Properties predicted by machine learning for materials that may not exist (not simulated directly).

Calculations on amorphous La–Si–Al–O (22.4 at.% La, 10.2 at.% Si, 5.3 at.% Al and 62 at.% O) with ML-r2SCAN meta-GGA (remark: a learned potential made the glass) yield an estimated electronic gap counting tail states of 4.3 eV.
With ML-r2SCAN+D3, we obtain for amorphous GeSbTeSe (atomic ratio Ge:Sb:Te:Se = 26:28:17:29) (remark: a learned potential made the glass) an estimated bandgap without tail states of 1.1 eV.
Calculations on amorphous Mg46Sb28Ta26 oxide with ML-HSE06 hybrid DFT (remark: a learned potential made the glass) yield an estimated electronic gap counting tail states of 4.5 eV.
With ML-r2SCAN meta-GGA, we obtain for amorphous Si–Sc–O (23.6 at.% Si, 11.6 at.% Sc and 64.7 at.% O) (remark: a learned potential made the glass) an estimated electronic gap counting tail states of 4.3 eV.